Properties predicted by machine learning for materials that may not exist (not first-principles results):

ML-r2SCAN run on Zr6GaFe (P4/mmm, no. 123) finished: reflectance (450 nm) = 55.8 %
ML-HSE06 run on NaBaYF6 (P312) finished: predicted least direct gap = 8.95 eV
ML-r2SCAN run on Zr4GeC3 (P63/mmc, no. 194) finished: Debye temperature = 594 K
ML-r²SCAN+U run on NbV3O10 (Pc, no. 7) finished: net magnetic moment = 0.000 μB/atom
ML-r2SCAN run on LaNi2Te (R-3m, no. 166) finished: interband ε2 (0.5 eV) = 23.3
ML-r2SCAN run on Lu6MoO12 (R-3, no. 148), (10-11) face, from the bulk band edges finished: electron affinity = 4.04 eV
ML-r²SCAN+rVV10 shifted to the HSE06 gap run on U2O3Br4 (C2/m, no. 12) finished: refractive index at long wavelengths = 2.02
ML-r²SCAN+rVV10 shifted to the HSE06 gap run on K4Te3Se (Cmmm, no. 65) finished: predicted onset above band gap = 0.973 eV
ML-r2SCAN run on K2Gd3NdF8 (P-1, no. 2) (remark: 4f moments left out) finished: lead of parallel spins over the best other order = -13 meV per magnetic atom
ML-r2SCAN run on Sc3Ni2RhC6 (I4/mmm) finished: elastic constant (C33) = 417 GPa
ML-r2SCAN run on BaCu4Au8 (I4/mmm, no. 139) finished: lowest plasma frequency = 4.46 eV
ML-r²SCAN+rVV10 run on RbCoNpS3 (P21/m, no. 11) finished: electron density of states mass = 3.8 m_e
ML-r2SCAN run on Sr6Au11 (Cmc21, no. 36) finished: daylight through a 10 nm film = 39.6 %
ML-r²SCAN+rVV10 run on 4H SiC(11-20)/tetragonal SnO2(110) interface, lattice match 2 finished: interface dipole = -0.78 eV
ML-r²SCAN+rVV10 run on monoclinic LaTaO4(100)/tetragonal BaSrTi2O6(100) [perovskite (110)] interface finished: shortest distance across = 2.22 Å
ML-r²SCAN+rVV10 shifted to the HSE06 gap run on RbLuGeSe3 (P21/m, no. 11) finished: onset of direct absorption at 1 per μm = 1.70 eV